silicon-boron glass (72 at.% Si and 28 at.% B, 2.283 g/cm3) / ML-r2SCAN+rVV10 (remark: a learned potential made the glass) / formation energy E_f 0.32 eV atom⁻¹